Surrogate-model predictions for possibly hypothetical materials (not calculations).

Calculations on LaEr12Li intermetallic (Fm-3c) with ML-DFT-r2SCAN yield a formation energy of 0.07 eV per atom.

With ML-r²SCAN+rVV10 with HSE06 band edges, we obtain for a vacant praseodymium site in sodium praseodymium sulfide NaPrS2 (Fd-3m) (in the growth that favours it most) (remark: further charges may be stable) a formation energy with Fermi level in mid gap of 2.75 eV.

Calculations on Y3Ge5 on InP(110) with ML-r²SCAN with HSE06 band edges (remark: this method failed a lab check) yield an electron barrier of 0.15 eV.

With ML-r²SCAN+rVV10 with HSE06 band edges, we obtain for the Mo (110)/PbO (001) interface an electron barrier of 0.60 eV.